Properties predicted by machine learning for materials that may not exist

| Compound | Symmetry | System | Functional | Remark | Result |
|---|---|---|---|---|---|
| Mg3Zn7(10-11) | P63/mmc, #194 | - | ML-DFT (r2SCAN) | - | surface energy 0.93 J m⁻² |
| C3H8Cl5N2NaO2Os | P-1, #2 | V_O, growth conditions giving the lowest defect formation energy | ML-r²SCAN with HSE06 band edges | further charges may be stable | defect formation energy with EF halfway between the VBM and CBM 1.66 eV |
| Ca2MnInCo2 | R3m, #160 | - | ML-DFT (r2SCAN) | - | plasma energy 2.44 eV |
| hexagonal NbSe2(0001) on a L12 HfIr3(111) substrate | - | - | ML-r²SCAN+rVV10 | this method failed a lab check | work of separation (WoS) 2.18 J m⁻² |